# Learned estimates of DFT results (not first-principles results)

ML-r2SCAN run on BeAl2GeN4 (space group I-42m), temperature: 300 finished: mean κ_lat at 300 K with no phonon–isotope scattering (r2SCAN phonon BTE) = 97 W/m-K
ML-r2SCAN+rVV10 run on AgCdAlTe3 (space group Cm) finished: mean κ_lat at 300 K with no phonon–isotope scattering (r2SCAN phonon BTE) = 1.74 W/m-K
ML-r2SCAN+U run on trigonal Ni2Ba3SeO9 (space group P3m1), T = 300 K finished: κ_L (isotopically pure) = 4.0 W/m-K
ML-r2SCAN+rVV10 run on rhombohedral Ir2MgS4 (space group R-3m), T = 300 K finished: κ_L (isotopically pure) = 22.4 W/m-K
ML-r2SCAN run on hexagonal TaAlCa4O8 (space group P6122), temperature: 300 finished: mean κ_lat at 300 K with no phonon–isotope scattering (r2SCAN phonon BTE) = 2.83 W/m-K
ML-r2SCAN+rVV10 run on orthorhombic MgSrCaP2 (space group Cmc21) finished: mean κ_lat at 300 K with no phonon–isotope scattering (r2SCAN phonon BTE) = 3.5 W/m-K
ML-r2SCAN+rVV10 run on monoclinic C10H10N2O2 (space group P21/c), T = 300 K finished: κ_L (isotopically pure) = 2.12 W/m-K
ML-r2SCAN+rVV10 run on trigonal NdRbS2 (space group P3112), T = 300 K finished: κ_L (isotopically pure) = 2.98 W/m-K
ML-r2SCAN+rVV10 run on orthorhombic Al5Be2Te3P7 (space group Ima2), T = 300 K finished: κ_L (isotopically pure) = 14.8 W/m-K
ML-r2SCAN+rVV10 run on rhombohedral Be2PoTe (space group R3m), temperature: 300 finished: mean κ_lat at 300 K with no phonon–isotope scattering (r2SCAN phonon BTE) = 57 W/m-K
ML-r2SCAN run on monoclinic Sn4Cr4NaK3S16 (space group C2/m), T = 300 K finished: κ_L (isotopically pure) = 2.63 W/m-K
ML-r2SCAN+U run on monoclinic V2NiMg2O8 (space group C2/c), T = 300 K finished: κ_L (isotopically pure) = 6.1 W/m-K